At the ML-r²SCAN level, CaP2 (space group P21/c) shows an ε_inf of 8.8.

At the ML-r²SCAN level, orthorhombic CsBiP₄O₁₂ (space group Pbcn) shows a hole effective mass m_h* of 10.2 m0.

According to ML-r²SCAN, the (201) surface of Y3Au5Cu2 (space group P4/mbm) has a work function Φ of 3.67 eV.

According to ML-r²SCAN, cubic Ga₃S₄ (space group P-43m) has an intrinsic resistivity at 300 K of 76 μΩ-cm.